Estimates for ideal, clean interfaces

formula & theory & remark & result \\
\hline
Imm2 Cu2SnTe3(101) on Pm-3m YbIn(100) & ML-r2SCAN+rVV10 & - & ideal work of separation (W_sep) 1.53 J/m^2 \\
palladium(111) [Fm-3m] on rubidium telluride (111) [Fm-3m] & ML-r2SCAN+rVV10 & this method failed a lab check: work of separation & ideal work of separation (W_sep) 1.01 J/m^2 \\
P21/c MoO2(010) on P6/mmm YB2(11-20) & ML-r2SCAN+rVV10 & - & ideal work of separation (W_sep) 2.14 J/m^2 \\
yttrium disilicide (001) [I41/amd] on niobium arsenide (001) [I41md] & ML-r2SCAN+rVV10 & - & ideal work of separation (W_sep) 3.66 J/m^2 \\
rhodium(111) [Fm-3m] on copper(110) [Fm-3m] & ML-r2SCAN+rVV10 & - & ideal work of separation (W_sep) 3.74 J/m^2 \\
interface between barium(110) and zirconium nitride (001) & ML-r2SCAN+rVV10 & this method has passed no lab check, and failed one on pairs that react & separation work 0.98 J/m^2 \\
copper(100) [Fm-3m] on lead fluoride (111) [Fm-3m] & ML-r2SCAN+rVV10 & this method failed a lab check: work of separation & ideal work of separation (W_sep) 0.68 J/m^2 \\
Pt3Sn(111) on HfGeO4(001) (scheelite structure) & ML-r2SCAN+rVV10 & this method failed a lab check: a work of adhesion's change between two substrates & separation work 0.81 J/m^2 \\
Fm-3m Au(110) on P6/mmm LaGa2(10-11) & ML-r2SCAN+rVV10 & - & ideal work of separation (W_sep) 2.59 J/m^2 \\
interface between lead(111) and TaN-terminated ε-TaN-structured tantalum nitride (0001) & ML-r2SCAN+rVV10 & this method has passed no lab check, and failed one on pairs that react & separation work 1.08 J/m^2 \\
Fd-3m YIr2(111) on P-31m PbSb2O6(11-20) & ML-r2SCAN+rVV10 & this method failed a lab check: work of separation & ideal work of separation (W_sep) 3.67 J/m^2 \\
I4/mcm Cr5B3(101) on F-43m NiMnSb(110) & ML-r2SCAN+rVV10 & - & ideal work of separation (W_sep) 3.73 J/m^2 \\
magnesium(10-11) [P63/mmc] on ruthenium diboride (001) [Pmmn] & ML-r2SCAN+rVV10 & - & ideal work of separation (W_sep) 3.19 J/m^2 \\
P4/nmm PrSF(001) on Pm-3m PbTiO3(100) & ML-r2SCAN+rVV10 & - & ideal work of separation (W_sep) 1.17 J/m^2 \\
AlInN2(010) [Pmc21] [wurtzite (10-10)] on calcium zirconate (100) [Pnma] & ML-r2SCAN+rVV10 & - & ideal work of separation (W_sep) 1.9 J/m^2 \\
sodium(100) [Im-3m] on germanium(100) [Fd-3m] & ML-r2SCAN+rVV10 & this method failed a lab check: work of separation & ideal work of separation (W_sep) 1.94 J/m^2 \\
silver subfluoride (10-10) [P-3m1] on indium monoselenide (0001) [R3m] & ML-r2SCAN+rVV10 & this method failed a lab check: work of separation & ideal work of separation (W_sep) 0.52 J/m^2 \\
I4/m Ta4N5(100) on Im-3m Li(100) & ML-r2SCAN+rVV10 & - & ideal work of separation (W_sep) 2.53 J/m^2 \\
HoTl(111) [Pm-3m] on diyttrium carbide (0001) [R-3m] & ML-r2SCAN+rVV10 & - & ideal work of separation (W_sep) 1.93 J/m^2 \\
niobium triselenide (001) [P21/m] on aluminum titanate (010) [Cmcm] & ML-r2SCAN+rVV10 & this method failed a lab check: work of separation & ideal work of separation (W_sep) 0.68 J/m^2 \\
BaPd(111) [Cmcm] on Ca2PI(10-14) [R-3m] & ML-r2SCAN+rVV10 & this method failed a lab check: work of separation & ideal work of separation (W_sep) 0.65 J/m^2 \\
Pm-3m HoTl(100) on P6/mmm YSi2(10-10) & ML-r2SCAN+rVV10 & - & ideal work of separation (W_sep) 2.61 J/m^2 \\
erbium arsenide (100) [Fm-3m] on zirconium monosulfide (001) [P4/nmm] & ML-r2SCAN+rVV10 & - & ideal work of separation (W_sep) 0.76 J/m^2 \\
manganese(II) fluoride (100) [P42/mnm] on AlInAs2(100) [P-4m2] [zincblende (110)] & ML-r2SCAN+rVV10 & - & ideal work of separation (W_sep) 0.95 J/m^2 \\